Machine-learning estimates for known or invented materials (not simulated directly):

Calculations on tetragonal BiLaSr (P4/nmm) with ML-r²SCAN+rVV10 yield an RMS Fermi velocity of 3.51 ×10⁵ m/s.